Machine-learning estimates, not calculations

formula	theory	remark	result
film of W(110) [Pm-3n] on cubic LaS(100)	surrogate r²SCAN+rVV10	-	work of interfacial separation 2.2 J m-2
film of hexagonal MnBi(10-10) on tetragonal MgSiAs2(100)	surrogate r²SCAN+rVV10	this method failed a lab check: work of separation	work of interfacial separation 0.96 J m-2
I4/mmm Ba3In2O6(001) on Pn-3m Ag2O(100)	surrogate r²SCAN+rVV10	-	work of interfacial separation 1.23 J m-2
R-3m NaScO2(10-14) on F-43m CdSe(110)	surrogate r²SCAN+rVV10	-	work of interfacial separation 0.41 J m-2
film of tetragonal CoPt(001) on cubic TmAu(110)	surrogate r²SCAN+rVV10	-	work of interfacial separation 3.78 J m-2
film of cubic V3Si(110) on cubic MgAu(110)	surrogate r²SCAN+rVV10	-	work of interfacial separation 2.89 J m-2
Be(0001) on Sc2Si2O7(110) (thortveitite structure)	surrogate r²SCAN+rVV10	this method failed a lab check: a work of adhesion's change between two substrates	work of separation (WoS) 0.78 J m-2
film of tetragonal Y2BiO2(103) on tetragonal TaP(103)	surrogate r²SCAN+rVV10	-	work of interfacial separation 1.18 J m-2
film of orthorhombic Pd3Te2(110) on rhombohedral Bi(0001)	surrogate r²SCAN+rVV10	-	work of interfacial separation 0.85 J m-2
Cmmm Ta5B6(111) on Fm-3m Cu(110)	surrogate r²SCAN+rVV10	-	work of interfacial separation 3.84 J m-2
film of cubic AlP(110) on monoclinic PbTi3O7(100)	surrogate r²SCAN+rVV10	-	work of interfacial separation 1.16 J m-2
RuAl(110) in contact with O-ended delafossite-type PtCoO2(01−11)	surrogate r²SCAN+rVV10	this method has passed no lab check, and failed one on pairs that react	work of separation (WoS) 2.93 J m-2